{"formula": "tetragonal PdHg (101)/cubic Lu2O3 (110) Schottky contact", "xc": "ML-r2SCAN+rVV10 with HSE06 band edges", "remark": "this method failed a lab check", "electron barrier [eV]": 2.91}